Surrogate-model predictions

According to estimated r²SCAN+rVV10, NdZn(110) (Pm-3m)/Cr2AlC(0001) (P63/mmc) has a work of separation of 3.4 J/m².
At the estimated r²SCAN+rVV10 level, LaCd(110) (Pm-3m)/Sn(110) (I41/amd) shows a work of separation of 1.86 J/m².
According to estimated r²SCAN+rVV10, Cmcm Zr3AlN(001) on R-3m AgScO2(0001) (remark: this method failed a lab check: work of separation) has a work of separation of 2.53 J/m².
At the estimated r²SCAN+rVV10 level, YH2(110) (Fm-3m)/Pm(0001) (P63/mmc) shows a work of separation of 1.65 J/m².
According to estimated r²SCAN+rVV10, I4/mmm In(001) on Fm-3m Rb2O(110) (remark: this method failed a lab check: work of separation) has a work of separation of 1.05 J/m².
According to estimated r²SCAN+rVV10, TiRu(110) (Pm-3m)/Ti2AlC(0001) (P63/mmc) has a work of separation of 4.69 J/m².
At the estimated r²SCAN+rVV10 level, the interface between Cd(0001) and Mo-ended Mo3Si(110) (remark: this method has passed no lab check, and failed one on pairs that react) shows a work of separation of 2.7 J/m².
At the estimated r²SCAN+rVV10 level, P63/mmc Ta2GaC(0001) on P-62m Pd2Si(0001) shows a work of separation of 4.59 J/m².
According to estimated r²SCAN+rVV10, AlInAs2(100) (P-4m2) [zincblende (110)]/La2O2Se(01-11) (P-3m1) has a work of separation of 0.91 J/m².
According to estimated r²SCAN+rVV10, FeSi(110) (P213)/PbS(100) (Fm-3m) has a work of separation of 1.16 J/m².
At the estimated r²SCAN+rVV10 level, Rh(100) (Fm-3m)/Ta2B(001) (I4/mcm) shows a work of separation of 6.01 J/m².
At the estimated r²SCAN+rVV10 level, the interface between K(110) and B-ended ScB2(0001) (remark: this method has passed no lab check, and failed one on pairs that react) shows a work of separation of 1.82 J/m².
According to estimated r²SCAN+rVV10, Ni5Ge3(110) (C2)/GaN(0001)B (P63mc) (remark: this method failed a lab check: work of separation) has a work of separation of 3.29 J/m².
According to estimated r²SCAN+rVV10, AgIn5Se8(001) (P-42m)/MgBe2N2(10-11) (P-3m1) has a work of separation of 0.49 J/m².
At the estimated r²SCAN+rVV10 level, Fmmm Cs2P3(111) on P63mc CdS(10-10) shows a work of separation of 0.42 J/m².
At the estimated r²SCAN+rVV10 level, Cu(100) (Fm-3m)/NaLuS2(10-14) (R-3m) (remark: this method failed a lab check: work of separation) shows a work of separation of 1.08 J/m².